Machine-learning estimates, not calculations

Crystal  Space group  System  Functional  Result
polar orthorhombic hafnium oxide  Pca21, #29  S_O-Sc_Hf  ML-estimated DFT-HSE06  binding energy E_b for S_O[0] + Sc_Hf[−] → (S_O–Sc_Hf)[−] (energy released on pairing) 0.22 eV
SiC (silicon carbide)  P63mc, #186  interstitial cobalt (Co_i) diffusion, 4H, singly positive  estimated DFT-r2SCAN  migration barrier 2.22 eV